Estimates from a network trained on simulations for known or invented materials (not calculations).

compound & symmetry & theory & result \\
\hline
Al1 B1 Be3 Ru1 & R3m, No. 160 & ML-DFT (r2SCAN) & ε∞ (r2SCAN) 19.9 \\
Nb9B2N8 & P-6m2 & ML-hybrid DFT (HSE06) & estimated VBM–CBM gap 0.00 eV \\